Learned estimates of DFT results for known or invented materials:

Calculations on amorphous Ti63Nb29Si8 oxide with ML-r2SCAN with HSE06's shift (remark: a learned potential made the glass; this method failed a lab check) yield an estimated Tauc gap of 4.10 eV.

With ML-r2SCAN with HSE06's shift, we obtain for amorphous Ta/Ti-doped ZrO2 (12 cation % Ta and 6 cation % Ti) (remark: a learned potential made the glass; this method failed a lab check) an estimated Tauc gap of 4.68 eV.

Calculations on a-Ga0.25As0.07Te0.24Se0.44 with ML-r2SCAN with HSE06's shift (remark: a learned potential made the glass; this method failed a lab check) yield an estimated Tauc gap of 1.05 eV.

With ML-r2SCAN with HSE06's shift, we obtain for a-Zn0.66La0.31Ti0.03O1.185 (remark: a learned potential made the glass; this method failed a lab check) an estimated Tauc gap of 3.37 eV.

Calculations on amorphous Na6As76Te18 with ML-r2SCAN with HSE06's shift (remark: a learned potential made the glass; this method failed a lab check) yield an estimated Tauc gap of 0.71 eV.

Calculations on a-La0.07As0.85Sb0.08 with ML-r2SCAN with HSE06's shift (remark: a learned potential made the glass; this method failed a lab check) yield an estimated Tauc gap of 0.88 eV.

With ML-r2SCAN with HSE06's shift, we obtain for amorphous scandium strontium oxynitride (Sr/(Sc+Sr) = 0.32, N/(N+O) = 0.37) (remark: a learned potential made the glass; this method failed a lab check) an estimated Tauc gap of 3.23 eV.

With ML-r2SCAN with HSE06's shift, we obtain for a-Si0.61La0.34Ti0.05O1.83 (remark: a learned potential made the glass; this method failed a lab check) an estimated Tauc gap of 5.15 eV.

Calculations on a-Hf-La-Si-O (cation ratio Hf:La:Si = 62:32:6) with ML-r2SCAN with HSE06's shift (remark: a learned potential made the glass; this method failed a lab check) yield an estimated Tauc gap of 5.55 eV.

Calculations on amorphous Hf52In37Mo11 oxide with ML-r2SCAN with HSE06's shift (remark: a learned potential made the glass; this method failed a lab check) yield an estimated Tauc gap of 3.76 eV.

Calculations on a-Hf0.37La0.36Ti0.27O1.82 with ML-r2SCAN with HSE06's shift (remark: a learned potential made the glass; this method failed a lab check) yield an estimated Tauc gap of 4.55 eV.

With ML-r2SCAN with HSE06's shift, we obtain for amorphous tellurium oxynitride (N/(N+O) = 0.35) (remark: a learned potential made the glass; this method failed a lab check) an estimated Tauc gap of 2.70 eV.

With ML-r2SCAN with HSE06's shift, we obtain for amorphous Zr53Mo47 oxide (remark: a learned potential made the glass; this method failed a lab check) an estimated Tauc gap of 4.04 eV.

With ML-r2SCAN with HSE06's shift, we obtain for a-Al0.81La0.15Ca0.04O1.48 (remark: a learned potential made the glass; this method failed a lab check) an estimated Tauc gap of 6.21 eV.

Calculations on a-Ti0.65W0.29Ge0.06O2.29 with ML-r2SCAN with HSE06's shift (remark: a learned potential made the glass; this method failed a lab check) yield an estimated Tauc gap of 4.01 eV.

With ML-r2SCAN with HSE06's shift, we obtain for a-Zr0.59Pb0.41O1.59 (remark: a learned potential made the glass; this method failed a lab check) an estimated Tauc gap of 3.36 eV.